Values estimated by a neural network for real and hypothetical materials:

Calculations on titanium nitride (001) deposited on lanthanum oxybromide (001) with ML-r²SCAN+rVV10 with HSE06 band edges yield a Schottky barrier to the conduction band of 0.5 eV. Calculations on Ga(010) on Li2O(111) (antifluorite structure) with ML-r²SCAN+rVV10 with HSE06 band edges yield a Schottky barrier to the conduction band of 5.3 eV. Calculations on cadmium(0001) deposited on magnesium silicon nitride (100) with ML-r²SCAN+rVV10 with HSE06 band edges yield a Schottky barrier to the conduction band of 3.2 eV. With ML-r²SCAN+rVV10 with HSE06 band edges, we obtain for tin(100) deposited on sodium tantalate (120) a Schottky barrier to the conduction band of -0.1 eV. With ML-r²SCAN+rVV10 with HSE06 band edges, we obtain for palladium(001) deposited on sodium oxide (111) a Schottky barrier to the conduction band of 2.5 eV. With ML-r²SCAN+rVV10 with HSE06 band edges, we obtain for Pd(001) on TiO2-ended SrTiO3(001) (cubic perovskite structure) a Schottky barrier to the conduction band of 0.8 eV. With ML-r²SCAN+rVV10 with HSE06 band edges, we obtain for Mo(110) on CaF2(111) (fluorite structure) a Schottky barrier to the conduction band of 3.2 eV. With ML-r²SCAN+rVV10 with HSE06 band edges, we obtain for Cu(001) on SrF2(110) (fluorite structure) a Schottky barrier to the conduction band of 3.8 eV. With ML-r²SCAN+rVV10 with HSE06 band edges, we obtain for thallium(0001) deposited on calcium zirconate (001) a Schottky barrier to the conduction band of 1.8 eV. With ML-r²SCAN+rVV10 with HSE06 band edges, we obtain for rhodium(001) deposited on Sr-terminated strontium hafnate (010) a Schottky barrier to the conduction band of 2.7 eV. With ML-r²SCAN+rVV10 with HSE06 band edges, we obtain for chromium(110) deposited on barium sulfate (001) a Schottky barrier to the conduction band of 3.3 eV. Calculations on rhodium(111) deposited on corundum-type gallium oxide (0001) with ML-r²SCAN+rVV10 with HSE06 band edges yield a Schottky barrier to the conduction band of 2.1 eV.